Estimates, from a fitted model

For each compound: ML-estimated room-temperature thermal conductivity [W/(cm K)]; ML-estimated characteristic Debye temperature [kelvin]; ML-estimated formation enthalpy [eV/at.]
YbSiSe3, 0.013, 209, -1.27
Cs3PrI6 (Fm-3m), 0.0044, 94.2, -1.74
Mo5P0.46B2.54, 0.23, 524, -0.39
KMgSb0.6Bi0.4 (No. 129), 0.025, 232, -0.64
In1.13Sb0.87Se0.3, 0.14, 193, -0.24
Rb2Tl6SiO6, 0.0075, 146, -1.36
NdCu0.7In1.3, 0.12, 243, -0.50
Mg2Ge0.12Si0.88 (No. 225), 0.044, 562, -0.24
BeAl1.93Cr0.07O4, 0.21, 1015, -3.38
BaAlSiF, 0.032, 339, -1.80
Cd6Sb2S10, 0.009, 208, -0.56
CaGeAsP, 0.042, 277, -0.63
GaCrO3, 0.068, 633, -2.31
InFeGeSe, 0.023, 244, -0.27
Ba2MgO2F2, 0.018, 341, -3.49
Ca21Cd4Bi18, 0.020, 180, -0.85
NaBe4As3 (No. 166), 0.08, 386, -0.34
Sr3As, 0.014, 181, -0.75
AlAsSe4 (No. 112), 0.017, 177, -0.46
Cu2O8Si3, 0.062, 508, -2.41
Nd0.01VBi0.99O4, 0.020, 305, -1.96
SiAg2S3 (No. 36), 0.0027, 222, -0.48
Li0.62InAg0.38Se2, 0.012, 201, -0.76
ordered In0.75Al1.25O3, 0.09, 637, -2.85